Neural-network predictions for possibly hypothetical materials (not first-principles results)

Task: estimate the ML model of the study of a defect (r2SCAN, against HSE06's band edges, with one trapped carrier's self-interaction removed) result for H in an interstitial position in Sr<sub>2</sub>Nd<sub>3</sub>Si<sub>8</sub>N<sub>15</sub> [R3m, rhombohedral] (remark: further charges may be stable).
Answer: mid-gap defect formation energy in the most favourable chemical-potential limit 0.77 eV

Q: What does ML-r2SCAN meta-GGA give for an AuAl<sub>2</sub> contact on BAs (110)?
A: The interface energy per unit area is 1.27 J/m^2.

Q: What does ML-r2SCAN meta-GGA give for a largely disordered HfNi gate electrode on a-ZrO<sub>2</sub>, with 7 interfacial O atoms per nm² (remark: a learned potential made the glass; this method failed a lab check)?
A: The WF_eff is 3.62 eV.

Task: estimate the ML-HSE06 hybrid DFT result for the (103) surface plane of Y<sub>2</sub>LuN<sub>3</sub> [Immm, orthorhombic] (from the bulk band edges).
Answer: VBM depth below vacuum 3.76 eV

Q: What does ML-r2SCAN meta-GGA give for a FeZn gate electrode on a-ZrO<sub>2</sub> (remark: a learned potential made the glass)?
A: The unrelaxed interfacial separation energy per unit area is 0.98 J/m^2.

Q: What does ML-r2SCAN+rVV10 give for K(110) on Mo-ended MoC(0001) (tungsten carbide structure) (remark: this method failed a lab check)?
A: The interfacial cleavage energy is 1.02 J/m^2.

Q: What does ML-r2SCAN+rVV10 give for the trigonal MgCl<sub>2</sub> (0001)/cubic MgS (100) interface, lattice match 2 (remark: this method failed a lab check)?
A: The work of separation (WoS) is 0.21 J/m^2.

Q: What does ML-r2SCAN with HSE06's shift give for amorphous Ge38As29Sb7Nb26 (remark: a learned potential made the glass; this method failed a lab check)?
A: The predicted Tauc gap is 1.45 eV.

Q: What does ML-r2SCAN meta-GGA give for amorphous silicon titanium oxide (Ti/(Si+Ti) = 0.28) (remark: a learned potential made the glass)?
A: The ΔE<sub>f</sub> is -2.94 eV/atom.

Task: estimate the ML-r2SCAN+rVV10 result for InSe monolayer supported on As (01-12).
Answer: unrelaxed separation energy per unit area 0.28 J/m^2

Task: estimate the ML-r2SCAN+rVV10 result for a neutral Be vacancy in SiBe2GaSe4 [Cmcm] (Be-rich).
Answer: formation energy 1.17 eV

Q: What does ML-HSE06+SOC give for Zn0.75Cd0.25S0.75Te0.25/In0.1875Al0.8125As0.75Sb0.25 on GaAs(001) (remark: this method failed a lab check)?
A: The CBO (In<sub>0.1875</sub>Al<sub>0.8125</sub>As<sub>0.75</sub>Sb<sub>0.25</sub> relative to Zn<sub>0.75</sub>Cd<sub>0.25</sub>S<sub>0.75</sub>Te<sub>0.25</sub>) is 0.24 eV.

Task: estimate the ML-r2SCAN meta-GGA result for a single tin impurity atom in Mn [P4<sub>1</sub>32, cubic].
Answer: heat of solution ΔH<sub>sol</sub> from the pure element -0.06 eV

Q: What does ML-r2SCAN+rVV10 give for C2/c Nb2O5(100) on Pmn21 Ag3PS4(100) (remark: this method failed a lab check)?
A: The work of separation (WoS) is 0.45 J/m^2.

Task: estimate the ML-r2SCAN+rVV10 result for Ir (111)/HfSi<sub>2</sub> (101) (remark: this method failed a lab check).
Answer: interfacial cleavage energy 4.47 J/m^2

Task: estimate the ML-DFT (PBEsol) result for Pr<sub>3</sub>Hf<sub>3</sub>Th<sub>3</sub>Sc<sub>3</sub>Cu<sub>4</sub>Pd<sub>16</sub> [Pm-3m, cubic].
Answer: G-modulus 31.3 GPa

Task: estimate the ML-r2SCAN+rVV10 result for I4/mmm WSi2(110) on P63/mmc MoTe2(0001) (remark: this method failed a lab check).
Answer: work of separation (WoS) 0.87 J/m^2

Task: estimate the ML-r2SCAN+rVV10 result for VSb3C8N8Li20F24 [P1].
Answer: B<sub>0</sub> 36.3 GPa

Task: estimate the ML-r2SCAN+rVV10 result for a-Ge–Te–Se–S (7 at.% Ge, 38 at.% Te, 47 at.% Se and 8 at.% S) (remark: a learned potential made the glass).
Answer: mass density (ρ) 4.79 g/cm3

Q: What does ML-r2SCAN meta-GGA give for LiGa2Cu8Au10 [P4/nmm]?
A: The electrical resistivity at 300 K is 8.7 uOhm cm.

Task: estimate the ML-r2SCAN meta-GGA result for the (132) surface plane of GdCo<sub>2</sub>Pd<sub>2</sub>O [Cmm2, orthorhombic].
Answer: E<sub>surf</sub> 1.43 J/m^2

Q: What does ML-r2SCAN meta-GGA give for a-SiMgTaO<sub>x</sub> (Si:Mg:Ta = 49:41:10) (remark: a learned potential made the glass)?
A: The predicted band gap (tail states included) is 4.18 eV.

Task: estimate the ML-HSE06 hybrid DFT result for a-Si-Ta-Al-O-N (cation ratio Si:Ta:Al = 64:28:8, N/(N+O) = 0.34) (remark: a learned potential made the glass).
Answer: predicted band gap (tail states included) 3.39 eV

Q: What does ML-DFT (PBEsol) give for TlLu(CO<sub>3</sub>)<sub>2</sub> [P-1, triclinic]?
A: The G-modulus is 22.6 GPa.